Values estimated by a neural network for possibly hypothetical materials.

With ML-r2SCAN+rVV10, we obtain for the Re (0001)/polar orthorhombic hafnia-structured HfO2 (100) interface (remark: this method failed a lab check) a reversible work per unit area to separate the interface into two free surfaces of 1.76 J/m^2. Calculations on the Co (0001)/SrO (110) interface with ML-r2SCAN+rVV10 (remark: this method failed a lab check) yield a reversible work per unit area to separate the interface into two free surfaces of 1.48 J/m^2. With ML-r2SCAN+rVV10, we obtain for the Sr (111)/YB-terminated YB2 (11−21) interface (remark: this method failed a lab check) a reversible work per unit area to separate the interface into two free surfaces of 1.61 J/m^2. With ML-r2SCAN+rVV10, we obtain for the Cu (001)/CaZrO3 (001) interface (remark: this method failed a lab check) a reversible work per unit area to separate the interface into two free surfaces of 1.19 J/m^2. With ML-r2SCAN+rVV10, we obtain for the Ru (0001)/LaScO3 (001) interface (remark: this method failed a lab check) a reversible work per unit area to separate the interface into two free surfaces of 1.72 J/m^2. With ML-r2SCAN+rVV10, we obtain for the Rh (111)/Mo2N (101) interface (remark: this method failed a lab check) a reversible work per unit area to separate the interface into two free surfaces of 4.04 J/m^2. Calculations on Sr(111) on Ti-ended Ti3SiC2(0001) (312 MAX structure) with ML-r2SCAN+rVV10 (remark: this method failed a lab check) yield a reversible work per unit area to separate the interface into two free surfaces of 1.96 J/m^2. With ML-r2SCAN+rVV10, we obtain for RuAl(110) on Ta2O5(111) (B-type pentoxide structure) (remark: this method failed a lab check) a reversible work per unit area to separate the interface into two free surfaces of 1.34 J/m^2. Calculations on TiAl(101) on In2O3(01−12) (corundum structure) with ML-r2SCAN+rVV10 (remark: this method failed a lab check) yield a reversible work per unit area to separate the interface into two free surfaces of 3.13 J/m^2. Calculations on the AgMg (110)/LaScO3 (001) interface with ML-r2SCAN+rVV10 (remark: this method failed a lab check) yield a reversible work per unit area to separate the interface into two free surfaces of 1.23 J/m^2. With ML-r2SCAN+rVV10, we obtain for Cu(111) on TiO2(001) (brookite structure) (remark: this method failed a lab check) a reversible work per unit area to separate the interface into two free surfaces of 0.97 J/m^2. With ML-r2SCAN+rVV10, we obtain for Nb(110) on Mg2SiO4(100) (olivine structure) (remark: this method failed a lab check) a reversible work per unit area to separate the interface into two free surfaces of 1.19 J/m^2. With ML-r2SCAN+rVV10, we obtain for the Ca (001)/S-terminated Ti2SC (0001) interface (remark: this method failed a lab check) a reversible work per unit area to separate the interface into two free surfaces of 2.33 J/m^2. Calculations on the AgMg (110)/PtCoO2 (11−20) interface with ML-r2SCAN+rVV10 (remark: this method failed a lab check) yield a reversible work per unit area to separate the interface into two free surfaces of 2.54 J/m^2. With ML-r2SCAN+rVV10, we obtain for the Li (110)/CoSi (001) interface (remark: this method failed a lab check) a reversible work per unit area to separate the interface into two free surfaces of 2.30 J/m^2. Calculations on the La (111)/TaSi2 (0001) interface with ML-r2SCAN+rVV10 (remark: this method failed a lab check) yield a reversible work per unit area to separate the interface into two free surfaces of 2.96 J/m^2. With ML-r2SCAN+rVV10, we obtain for the Fe (110)/LaGaO3 (120) interface (remark: this method failed a lab check) a reversible work per unit area to separate the interface into two free surfaces of 1.86 J/m^2. With ML-r2SCAN+rVV10, we obtain for the Re (0001)/Li3PO4 (110) interface (remark: this method failed a lab check) a reversible work per unit area to separate the interface into two free surfaces of 0.65 J/m^2. With ML-r2SCAN+rVV10, we obtain for the Ni (111)/Pt2Si (100) interface (remark: this method failed a lab check) a reversible work per unit area to separate the interface into two free surfaces of 3.65 J/m^2. Calculations on the Ga (010)/Ta-terminated Ta2N (10−11) interface with ML-r2SCAN+rVV10 (remark: this method failed a lab check) yield a reversible work per unit area to separate the interface into two free surfaces of 3.67 J/m^2. With ML-r2SCAN+rVV10, we obtain for the Mo (110)/ZnF2 (100) interface (remark: this method failed a lab check) a reversible work per unit area to separate the interface into two free surfaces of 1.60 J/m^2. Calculations on the Rh (111)/NbN (110) interface with ML-r2SCAN+rVV10 (remark: this method failed a lab check) yield a reversible work per unit area to separate the interface into two free surfaces of 4.21 J/m^2. Calculations on Mo(110) on Si-ended La2SiO5(010) (X1 oxyorthosilicate structure) with ML-r2SCAN+rVV10 (remark: this method failed a lab check) yield a reversible work per unit area to separate the interface into two free surfaces of 1.30 J/m^2. With ML-r2SCAN+rVV10, we obtain for the CuPd (110)/Ti-terminated Ti2AlC (0001) interface (remark: this method failed a lab check) a reversible work per unit area to separate the interface into two free surfaces of 4.95 J/m^2.